These calculated values have been blurred a little, so none is exact

baddeleyite-type HfO2, La on Hf's site next to interstitial Cu by approximate HSE06 -> binding energy for La_Hf(0) + Cu_i(+2) → La_Hf–Cu_i(+2) 0.42 eV
3C-SiC, first-neighbour pair formed by the O_C substitutional defect and one O atom in place of a host C atom by approximate HSE06 -> fixed-charge binding energy (q = +2) 1.09 eV